Q: What does ML-r2SCAN give for the (Zn_Si + Si_Zn) defect complex in zinc metasilicate in Pbca, No. 61 (charge: 0)?
A: The defect formation energy E_form of a closely spaced antisite pair is 2.87 eV.

Task: estimate the ML-r2SCAN result for the (Ga_Ca + Ca_Ga) defect complex in Ca5Ga6O14 in Cmc2_1, No. 36 (charge: 0).
Answer: defect formation energy E_form of a closely spaced antisite pair 2.05 eV

Task: estimate the ML-r2SCAN result for the (Zr_Ba + Ba_Zr) defect complex in Ba3Zr in I4/mcm, No. 140 (charge: 0).
Answer: defect formation energy E_form of a closely spaced antisite pair 1.18 eV

Q: What does ML-r2SCAN give for the (Be_Zn + Zn_Be) defect complex in BeZn2N2 in P-3m1, No. 164 (charge: 0)?
A: The defect formation energy E_form of a closely spaced antisite pair is 0.27 eV.

Task: estimate the ML-r2SCAN result for the (F_O + O_F) defect complex in Bi7O5F11 in C2, No. 5 (charge: 0).
Answer: defect formation energy E_form of a closely spaced antisite pair 0.37 eV

Task: estimate the ML-r2SCAN+rVV10 result for the (P_Sb + Sb_P) defect complex in Al4Sb3P in P-43m, No. 215 (charge: 0).
Answer: defect formation energy E_form of a closely spaced antisite pair -0.15 eV

Task: estimate the ML-r2SCAN result for the (O_Ge + Ge_O) defect complex in germanium oxide in P4_12_12, No. 92 (charge: 0).
Answer: defect formation energy E_form of a closely spaced antisite pair 10.53 eV

Task: estimate the ML-r2SCAN+rVV10 result for the (S_Se + Se_S) defect complex in Sn5Te2Se5S3 in P2_1/c, No. 14 (charge: 0).
Answer: defect formation energy E_form of a closely spaced antisite pair -0.06 eV

Q: What does ML-r2SCAN+rVV10 give for Sb and Sn on each other's sites in Sb4SnTe7 in P-3m1 (charge: 0)?
A: The defect formation energy E_form of a closely spaced antisite pair is 0.03 eV.

Task: estimate the ML-r2SCAN result for the (Sr_Si + Si_Sr) defect complex in Sr5Si3 in I4/mcm, No. 140 (charge: 0).
Answer: defect formation energy E_form of a closely spaced antisite pair 3.38 eV

Task: estimate the ML-r2SCAN result for Ge and Ca on each other's sites in Ca2Zn3Ge in Pmc21 (charge: 0).
Answer: defect formation energy E_form of a closely spaced antisite pair 2.73 eV

Q: What does ML-r2SCAN give for the (Ga_Y + Y_Ga) defect complex in YGa2 in Fd-3m, No. 227 (charge: 0)?
A: The defect formation energy E_form of a closely spaced antisite pair is 3.40 eV.

Q: What does ML-r2SCAN give for Mo and Zr on each other's sites in ZrMoC2 in Pnma (charge: 0)?
A: The defect formation energy E_form of a closely spaced antisite pair is 1.84 eV.

Q: What does ML-r2SCAN give for the (In_Pd + Pd_In) defect complex in La6Al19In12Pd14 in P-1, No. 2 (charge: 0)?
A: The defect formation energy E_form of a closely spaced antisite pair is 0.76 eV.

Q: What does ML-r2SCAN give for the (B_Mg + Mg_B) defect complex in magnesium diboride in P6/mmm, No. 191 (charge: 0)?
A: The defect formation energy E_form of a closely spaced antisite pair is 6.02 eV.

Task: estimate the ML-r2SCAN result for the (B_Rh + Rh_B) defect complex in LaRh2B2 in Fddd, No. 70 (charge: 0).
Answer: defect formation energy E_form of a closely spaced antisite pair 2.12 eV

Q: What does ML-r2SCAN give for Sr and Sc on each other's sites in Sr3Sc2O6 in I4/mmm (charge: 0)?
A: The defect formation energy E_form of a closely spaced antisite pair is 2.59 eV.

Task: estimate the ML-r2SCAN result for Si and Te on each other's sites in SiTeO4 in C2 (charge: 0).
Answer: defect formation energy E_form of a closely spaced antisite pair 3.97 eV

Task: estimate the ML-r2SCAN result for the (Sc_Zr + Zr_Sc) defect complex in ScZr3N4 in Cmmm, No. 65 (charge: 0).
Answer: defect formation energy E_form of a closely spaced antisite pair -0.17 eV

Task: estimate the ML-r2SCAN+rVV10 result for the (As_Ge + Ge_As) defect complex in Ba3Ge2As4 in C2/m, No. 12 (charge: 0).
Answer: defect formation energy E_form of a closely spaced antisite pair 0.94 eV

Task: estimate the ML-r2SCAN+rVV10 result for Sn and Te on each other's sites in SiSn4GeTe2As8 in Pm (charge: 0).
Answer: defect formation energy E_form of a closely spaced antisite pair 0.64 eV

Q: What does ML-r2SCAN give for the interchange of one V atom and one K atom in KV8O14 in Pmc2_1, No. 26 (charge: 0)?
A: The defect formation energy E_form of a closely spaced antisite pair is 4.36 eV.

Task: estimate the ML-r2SCAN result for Nb and Pd on each other's sites in Nb2CrPd9 in P4/mmm (charge: 0).
Answer: defect formation energy E_form of a closely spaced antisite pair 1.16 eV

Q: What does ML-r2SCAN give for the (Ag_Pd + Pd_Ag) defect complex in Ag2PdSe2 in Immm, No. 71 (charge: 0)?
A: The defect formation energy E_form of a closely spaced antisite pair is 0.65 eV.